{"compound": "tetragonal NiF2(100)/orthorhombic Ca2Si(100)", "method": "ML-r2SCAN+rVV10 with HSE06 band edges", "ΔEv (NiF2 relative to Ca2Si) [eV]": -3.9}
{"compound": "F-43m ScPdSb(110) on Fm-3m CsH(100)", "method": "ML-r2SCAN+rVV10 with HSE06 band edges", "ΔEv (ScPdSb relative to CsH) [eV]": 2.9}
{"compound": "I4/mmm SnF4(001) on Fm-3m Xe(110)", "method": "ML-r2SCAN+rVV10 with HSE06 band edges", "ΔEv (SnF4 relative to Xe) [eV]": -4.3}
{"compound": "β-BaB2O4(11-20)/rhombohedral NaYS2(0001)", "method": "ML-r2SCAN+rVV10 with HSE06 band edges", "ΔEv (BaB2O4 relative to NaYS2) [eV]": -1.9}